Estimates, from a fitted model

# ML-estimated conduction-band effective mass [m0]; ML-estimated enthalpy of formation [eV/atom]; ML-estimated Debye characteristic temperature [K]; ML-estimated bandgap [eV]
Cs3P: 0.368 -0.39 110 1.05
RbHgSb: 0.0497 -0.39 140 0.29
Al2Fe2.9Co0.1Si3: 2.61 -0.40 640 0.23
LaZnNd5O10: 0.76 -3.51 380 4.75
K0.1Na0.9S: 0.64 -1.05 290 2.30
La2WO5: 3.94 -3.21 370 0.93
ordered In0.75Al0.25As: 0.0501 -0.37 270 0.95
Cd1.45In1.1Sn0.405Hf0.045O4 (Fd-3m): 0.212 -1.71 360 2.93